Neural-network predictions for known or invented materials

With ML-r2SCAN+rVV10, we obtain for Al(100) on top of Cu2ZnSnS4(001), coincidence cell 3 (remark: this method failed a lab check) a work of separation of 1.48 J/m².
With ML-r2SCAN+rVV10, we obtain for AlGaN2(110) [wurtzite (10-10)] on top of Ge(111), coincidence cell 3 (remark: this method failed a lab check) a work of separation of 1.74 J/m².
With ML-r2SCAN+rVV10, we obtain for RbErS2(10-11) on top of RbNdSe2(0001) (remark: this method failed a lab check) a work of separation of 0.49 J/m².
Calculations on VRh3(110) on top of Cu2ZnGeS4(001) with ML-r2SCAN+rVV10 (remark: this method failed a lab check) yield a work of separation of 2.62 J/m².
With ML-r2SCAN+rVV10, we obtain for WN(10-10) on top of CuGaSe2(110) (remark: this method failed a lab check) a work of separation of 0.50 J/m².
Calculations on monoclinic MoO2(010) on top of Ca2Si(001) with ML-r2SCAN+rVV10 (remark: this method failed a lab check) yield a work of separation of 2.03 J/m².
Calculations on NaHoS2(10-14) on top of BaS(100) with ML-r2SCAN+rVV10 (remark: this method failed a lab check) yield a work of separation of 0.69 J/m².
With ML-r2SCAN+rVV10, we obtain for SrMnO3(100) on top of BiS2(10-1) (remark: this method failed a lab check) a work of separation of 1.30 J/m².
With ML-r2SCAN+rVV10, we obtain for ZnGeN2(010) on top of Cr(111) (remark: this method failed a lab check) a work of separation of 3.33 J/m².
With ML-r2SCAN+rVV10, we obtain for P-43m Cu3NbS4(110) on Fm-3m TaC(100) (remark: this method failed a lab check) a work of separation of 1.05 J/m².
Calculations on Fm-3m BaTe(100) on P-6m2 InSe(0001) with ML-r2SCAN+rVV10 (remark: this method failed a lab check) yield a work of separation of 0.26 J/m².
With ML-r2SCAN+rVV10, we obtain for Im-3m Fe(110) on R3m InSe(0001) (remark: this method failed a lab check) a work of separation of 1.27 J/m².
With ML-r2SCAN+rVV10, we obtain for Fm-3m LaSb(100) on Fm-3m BaTe(100) (remark: this method failed a lab check) a work of separation of 0.64 J/m².
With ML-r2SCAN+rVV10, we obtain for Fd-3m C(100) on P63/mmc Ru(10-11), fit 3 (remark: this method failed a lab check) a work of separation of 5.47 J/m².
With ML-r2SCAN+rVV10, we obtain for RbLuSe2(0001) on top of cubic C(111) (remark: this method failed a lab check) a work of separation of 0.58 J/m².
With ML-r2SCAN+rVV10, we obtain for Te3SeO8(001) on top of AgAlTe2(110) (remark: this method failed a lab check) a work of separation of 0.27 J/m².
Calculations on AlInP2(112) [zincblende (110)] on top of AgAlSe2(101) with ML-r2SCAN+rVV10 (remark: this method failed a lab check) yield a work of separation of 0.79 J/m².
Calculations on MnO2(101) on top of AlGaN2(010) [wurtzite (10-10)] with ML-r2SCAN+rVV10 (remark: this method failed a lab check) yield a work of separation of 1.73 J/m².
With ML-r2SCAN+rVV10, we obtain for Bi2GeO5(100) on top of Ta(100) (remark: this method failed a lab check) a work of separation of 4.24 J/m².
Calculations on R-3 NaBiO3(0001) on Pm-3m CuAu3(100) with ML-r2SCAN+rVV10 (remark: this method failed a lab check) yield a work of separation of 1.67 J/m².
Calculations on BaMoO3(100) on top of MoSi2(110) with ML-r2SCAN+rVV10 (remark: this method failed a lab check) yield a work of separation of 2.23 J/m².
Calculations on P6/mmm SrPd5(11-21) on R-3m Ti5Al2C3(0001) with ML-r2SCAN+rVV10 (remark: this method failed a lab check) yield a work of separation of 4.83 J/m².
Calculations on CaO(100) on top of NbB2(10-11) with ML-r2SCAN+rVV10 (remark: this method failed a lab check) yield a work of separation of 1.01 J/m².
With ML-r2SCAN+rVV10, we obtain for Fm-3m NaCl(100) on Pm-3m SrTiO3(100), fit 3 (remark: this method failed a lab check) a work of separation of 0.74 J/m².